| Formula | Method | Minimum distance across the interface d$_{min}$ [Å] |
|---|---|---|
| I-42m Zr3GeO8(001) on F-43m AlP(110) | ML-r2SCAN+rVV10 | 1.79 |
| K$_2$Te (111)/Ag$_2$ZnSnS$_4$ (001) interface | ML-r2SCAN+rVV10 | 2.75 |
| Cr$_2$AlC (0001)/Ti$_2$GaN (0001) interface | ML-r2SCAN+rVV10 | 2.48 |
| CoSi$_2$ (110)/Ta$_2$B (001) interface | ML-r2SCAN+rVV10 | 2.45 |
| CaO (100)/monoclinic HfZrO$_4$ (001) [ferroelectric hafnia (100)] interface | ML-r2SCAN+rVV10 | 2.15 |
| LaMg$_3$ (100)/SrZn$_2$P$_2$ (0001) interface, coincidence cell 2 | ML-r2SCAN+rVV10 | 2.69 |
| Pnma Ni2Si(100) on I-42d ZnSnSb2(101) | ML-r2SCAN+rVV10 | 2.40 |
| LaZn (110)/Pd$_5$B$_2$ (100) interface | ML-r2SCAN+rVV10 | 2.41 |
| Ti$_5$Te$_4$ (110)/Ge (100) interface | ML-r2SCAN+rVV10 | 2.59 |
| Sb$_2$S$_3$ (100)/ZrSe$_3$ (001) interface | ML-r2SCAN+rVV10 | 3.52 |
| Pbam Pb3O4(110) on Fm-3m YN(100) | ML-r2SCAN+rVV10 | 2.40 |
| Ni$_3$S$_2$ (21-31)/SnSe (010) [Cmcm] interface | ML-r2SCAN+rVV10 | 2.50 |